ML-HSE06 with spin–orbit coupling gives the Al0.25Ga0.75Sb/Al0.9375Ga0.0625Sb heterojunction on GaSb(001) (remark: this method failed a lab check) a valence band step from Al0.9375Ga0.0625Sb to Al0.25Ga0.75Sb of 0.31 eV.

ML-HSE06 with spin–orbit coupling predicts that the InP/In0.3125Al0.6875As0.625P0.375 heterojunction on GaP0.3125Sb0.6875(001) (remark: this method failed a lab check) has a valence band step from In0.3125Al0.6875As0.625P0.375 to InP of -0.10 eV.

ML-HSE06 with spin–orbit coupling gives the InAs/In0.25Al0.75P heterojunction on AlSb(110) (remark: this method failed a lab check) a valence band step from In0.25Al0.75P to InAs of 0.31 eV.

ML-HSE06 with spin–orbit coupling predicts that the In0.125Al0.625Ga0.25N/In0.0625Al0.6875Ga0.25N heterojunction on GaN(0001) (remark: this method failed a lab check) has a valence band step from In0.0625Al0.6875Ga0.25N to In0.125Al0.625Ga0.25N of 0.10 eV.

ML-HSE06 with spin–orbit coupling predicts that In0.5625Al0.3125Ga0.125As/In0.875Ga0.125As on GaAs(001) (remark: this method failed a lab check) has a valence band step from In0.875Ga0.125As to In0.5625Al0.3125Ga0.125As of -0.27 eV.

ML-HSE06 with spin–orbit coupling predicts that the In0.125Ga0.875As0.9375P0.0625/In0.1875Al0.5625Ga0.25As heterojunction on Ge(110) (remark: this method failed a lab check) has a valence band step from In0.1875Al0.5625Ga0.25As to In0.125Ga0.875As0.9375P0.0625 of 0.26 eV.

ML-HSE06 with spin–orbit coupling predicts that the Al0.9375Ga0.0625Sb/InP heterojunction on InAs(110) (remark: this method failed a lab check) has a valence band step from InP to Al0.9375Ga0.0625Sb of 0.59 eV.

ML-HSE06 with spin–orbit coupling predicts that the AlP0.375Sb0.625/Hg0.3125Mg0.6875S0.5Te0.5 heterojunction on GaAs(001) (remark: this method failed a lab check) has a valence band step from Hg0.3125Mg0.6875S0.5Te0.5 to AlP0.375Sb0.625 of 0.72 eV.

ML-HSE06 with spin–orbit coupling gives the Zn0.5625Cd0.4375Se/In0.5Al0.5As heterojunction on In0.5Al0.5As0.5625P0.4375(001) (remark: this method failed a lab check) a valence band step from In0.5Al0.5As to Zn0.5625Cd0.4375Se of -0.64 eV.

ML-HSE06 with spin–orbit coupling predicts that the Ge/In0.25Al0.25Ga0.5As0.0625P0.9375 heterojunction on Ge(110) (remark: this method failed a lab check) has a valence band step from In0.25Al0.25Ga0.5As0.0625P0.9375 to Ge of 1.11 eV.

ML-HSE06 with spin–orbit coupling gives the GaAs0.8125P0.1875/Al0.3125Ga0.6875P heterojunction on InAs0.0625P0.9375(001) (remark: this method failed a lab check) a valence band step from Al0.3125Ga0.6875P to GaAs0.8125P0.1875 of 0.35 eV.

ML-HSE06 with spin–orbit coupling predicts that the In0.875Al0.125As0.0625P0.9375/In0.625Ga0.375P heterojunction on InP(001) (remark: this method failed a lab check) has a valence band step from In0.625Ga0.375P to In0.875Al0.125As0.0625P0.9375 of -0.16 eV.

ML-HSE06 with spin–orbit coupling gives the GaAs/GaAs0.9375P0.0625 heterojunction on Zn0.6875Cd0.3125S(001) (remark: this method failed a lab check) a valence band step from GaAs0.9375P0.0625 to GaAs of 0.03 eV.

ML-HSE06 with spin–orbit coupling gives the Al0.0625Ga0.9375As0.1875Sb0.8125/GaAs0.25P0.75 heterojunction on GaP(110) (remark: this method failed a lab check) a valence band step from GaAs0.25P0.75 to Al0.0625Ga0.9375As0.1875Sb0.8125 of 1.49 eV.

ML-HSE06 with spin–orbit coupling gives the In0.25Al0.75N/In0.0625Ga0.9375N heterojunction on GaN(0001) (remark: this method failed a lab check) a valence band step from In0.0625Ga0.9375N to In0.25Al0.75N of -0.23 eV.

ML-HSE06 with spin–orbit coupling gives GaAs0.25P0.75/MgSe0.75Te0.25 on In0.1875Ga0.8125P(001) (remark: this method failed a lab check) a valence band step from MgSe0.75Te0.25 to GaAs0.25P0.75 of 0.50 eV.